Surrogate-model predictions

surrogate r2SCAN+rVV10 gives ScBO₃ (101̄1) on an Ag₄SiO₄ (110) substrate a W_sep of 1.26 J m-2.

surrogate r2SCAN+rVV10 predicts that tetragonal MoO₂ (101) on a CuAu (001) substrate has a W_sep of 2.21 J m-2.

surrogate r2SCAN+rVV10 predicts that ZrTe₃ (001) on a Ba₃V₂O₈ (0001) substrate (remark: this method failed a lab check: work of separation) has a W_sep of 0.28 J m-2.

surrogate r2SCAN+rVV10 gives YP (100) on a LiPd (101̄0) substrate a W_sep of 2.31 J m-2.

surrogate r2SCAN+rVV10 predicts that ErAs (100) on a rhombohedral CuAlO₂ (011̄2) substrate (remark: this method failed a lab check: work of separation) has a W_sep of 0.89 J m-2.

surrogate r2SCAN+rVV10 gives Mg(0001) on AlF3(10−10) (rhombohedral trifluoride structure) (remark: this method failed a lab check: a work of adhesion's change between two substrates) a W_sep of 0.67 J m-2.

surrogate r2SCAN+rVV10 gives TiW (110) [bcc (110)] on a Ta₂N (0001) substrate a W_sep of 5.31 J m-2.

surrogate r2SCAN+rVV10 gives Im-3m Nb(110) on P63/mmc TaS2(0001) a W_sep of 2.9 J m-2.